Estimates, from a fitted model

Columns: ML-estimated highest Γ-point phonon frequency [wavenumbers]; ML-estimated Debye θ [kelvins]; ML-estimated thermal conductivity k [W/m·K]
CaIr0.46Pt0.54O3 = 675, 383, 4.55
GaSi = 380, 387, 10.1
SmAg0.03Ti0.97Ge = 256, 305, 6.5
BTi7F12 = 738, 442, 1.96
Ge2H2O3 = 2121, 281, 2.15
C6Mn = 1451, 723, 42.7
O4SiTi = 1041, 727, 6.1
CaCl4Sn = 261, 202, 0.72
GeH4O4 = 2981, 389, 2.80
K2RhTe2 = 218, 160, 1.19
Al2CaGa2O11Si2 = 1042, 662, 3.17
Fe2Mo2O9 = 963, 376, 3.17
Cl6Cs2S = 380, 149, 0.67
Pbcn K2Mo2P1.9V0.1O11 = 1210, 348, 2.72
PbSe3Ti = 296, 175, 0.62
Al0.12Ga0.38In0.5Sb0.15P0.85 = 416, 327, 4.71